Rough figures, taken from calculations and perturbed at random.

Here the impurity energy at the interface relative to the Ge interior for GaAs on Ge(001) with Te incorporated on Ge sites at the interface (1.55×10¹⁴ atoms/cm²) is given by approximate r2SCAN as -0.19 eV.
We consider an InSb/InAlSb (In content 75%) heterostructure on InP0.1875Sb0.8125(110), for which the approximate HSE06+SOC CBM of In0.75Al0.25Sb relative to InSb is 0.42 eV.
If approximate r2SCAN is used for migration of the C_O–V_O pair in zircon-type ZrSiO4 (neutral charge state) (remark: In r2SCAN a form with the empty site further from the guest, or the host further rearranged, lies up to 0.8 eV below the lowest compact form), the resulting barrier to migration in the [1 0 0] direction is 1.67 eV.
Result for the interface between the Si0.75Ge0.25 film and the Si(110) substrate (remark: the alloy is an ordered stand-in), approximate HSE06 level, CBM of Si0.75Ge0.25 relative to Si: about -0.03 eV.
The table lists the approximate r2SCAN with HSE06 band edges p-type barrier height for RuAl on ZnSe(110) (remark: this method failed a lab check: a barrier's change between two contacts on one III–V crystal; this method failed a lab check: a barrier's change between two nitrides or other such compounds on Si or Ge) as 0.99 eV.
Going by approximate r2SCAN (VASP, on a learned potential's structure, mesh ang: 32), the E_seg per defect for the Rh Σ11(113) GB with H segregated to interstitial site 1 in a 2× supercell should be about 0.09 eV.
For H_i diffusion in rock-salt TiN, approximate r2SCAN gives the E_mig for 3D diffusion as about 0.4 eV.
For a system consisting of the (N_O–Li_i) defect complex in monoclinic HfO2, the approximate HSE06 metastable (2+/+) level's depth below the conduction band minimum is 3.95 eV.
In approximate r2SCAN+rVV10 with HSE06 band edges, the VBM of BiTeBr relative to CF associated with CF/BiTeBr bilayer (remark: this method failed a lab check: barrier for holes) is about 2.8 eV.
At the approximate r2SCAN level, the relative energy E_rel at the aluminum site in the 1st atomic plane of AlAs (main interface site taken as zero) for Sn_Al or Sn_Ga at the AlAs/GaAs(001) interface (1.56×10¹⁴ atoms/cm²) is about 0.0 eV.
Density functional theory with approximate r2SCAN+rVV10 puts the separation work for a PdAs2(111) (Pa-3)/WSe2(0001) (P63/mmc) junction (remark: this method failed a lab check: work of separation) at about 0.9 J/m2.
Note that the approximate r2SCAN upper limit of the migration energy for three-dimensional diffusion for migration of the P_As–V_As pair in ordered zinc-blende InGaAs2 (1+ charge state) is 2.67 eV.
Checked the approximate r2SCAN (−/2−) level relative to the valence band maximum for the (V_Ca–F_i) defect complex in fluorite CaF2 and got about 1.44 eV.
In this work, the complex binding energy for neutral defects (energy released on pairing) for the (C_O–Cu_i) defect complex in monoclinic HfO2 (remark: a level of C_O–Cu_i may be missing) at the approximate HSE06 level is 3.7 eV.
Using approximate r2SCAN (Ansatz, unrelaxed), we find that the bulk-to-site segregation energy for substitutional P on Si site 2 (2 Ge and 2 Si neighbors) in layer 3 of the a-Ti0.50(Si,Ge)0.50/Si0.5Ge0.5 interface (sample 12) is about -0.64 eV.
We consider substitutional P on Si site 2 (3 Ge and 1 Si neighbors) in layer 2 of the a-Ti0.50(Si,Ge)0.50/Si0.5Ge0.5 interface (sample 11), for which the approximate HSE06+SOC bulk-to-site segregation energy is about -0.56 eV.
At the approximate HSE06 level, the complex binding energy for F_O′ + Y_Hf′ -> (F_O-Y_Hf)′′ (energy released on pairing) for the (F_O–Y_Hf) defect complex in polar orthorhombic HfO2 (Pca21) is -0.1 eV.
[approximate r2SCAN+rVV10 with HSE06 band edges] The p-type barrier height for the PtAl(110) (P213)/GaSb(110) (F-43m) interface (remark: this method failed a lab check: a barrier's change between two metals on one substrate) is about -0.17 eV.
